Crystal	Space group	Method	Result
CsLiAg2Cl4	P21/m	ML-r²SCAN+rVV10	hole effective mass 1.92 m0
orthorhombic C4H7GaO8	Ibam	ML-r²SCAN+rVV10	hole effective mass 7.5 m0
tetragonal K4HoCd2Br6F5	I4/mmm	ML-r²SCAN+rVV10	hole effective mass 1.98 m0
Y3K3ZrSe8	R-3m	ML-r²SCAN+rVV10	hole effective mass 0.71 m0
orthorhombic Pb2ZrF8	Pnma	ML-r2SCAN meta-GGA	hole effective mass 3.6 m0
monoclinic MgAl3SiN5	P21	ML-r²SCAN+rVV10	hole effective mass 2.17 m0
orthorhombic Li2TlInSe4	Pmc21	ML-r²SCAN+rVV10	hole effective mass 1.04 m0
rhombohedral CdAgSb3W2O14	R-3	ML-r2SCAN meta-GGA	hole effective mass 6.5 m0
monoclinic Na2LiIrO4	P2/m	ML-r2SCAN meta-GGA	hole effective mass 3.7 m0
tetragonal Rb13Fe17O32	I-4	ML-r²SCAN+U	hole effective mass 11.1 m0
tetragonal K5Li5Nb2O10	P42/mbc	ML-r²SCAN, without spin-orbit coupling, averaged at 300 K, over all directions	average effective mass of holes 4.4 m0
tetragonal Fr2NbBr4Cl2	I4/mmm	ML-r²SCAN+rVV10	hole effective mass 9.8 m0
orthorhombic C6H4KN3O3S	P212121	ML-r²SCAN+rVV10	hole effective mass 14.4 m0
tetragonal Mg9Mn6V5O20	I-4m2	ML-r²SCAN+U	hole effective mass 8.0 m0
monoclinic CaAl2(NH2)8	Pc	ML-r²SCAN+rVV10	hole effective mass 5.0 m0
monoclinic RaSc2F8	C2/m	ML-r2SCAN meta-GGA	hole effective mass 6.3 m0
tetragonal Gd2O2Te	I4/mmm	ML-r2SCAN meta-GGA	hole effective mass 0.48 m0
tetragonal Tl6SI4	P4/mnc	ML-r²SCAN+rVV10	hole effective mass 0.43 m0
trigonal Mg2TiON2	P-3m1	ML-r2SCAN meta-GGA	hole effective mass 0.67 m0
triclinic Y3NpH2RuO12	P-1	ML-r2SCAN meta-GGA	hole effective mass 6.8 m0
triclinic SnN2F4	P-1	ML-r²SCAN+rVV10	hole effective mass 7.4 m0
triclinic Ga3NbO7	P-1	ML-r2SCAN meta-GGA	hole effective mass 3.9 m0
tetragonal MgBe8Cd7Si16As32	I-4	ML-HSE06 with spin-orbit coupling where it matters, averaged at 300 K	average effective mass of holes with the HSE06 hybrid functional 0.42 m0
orthorhombic SrCa7Cu16Ge8Se32	Cmc21	ML-r2SCAN meta-GGA	hole effective mass 1.61 m0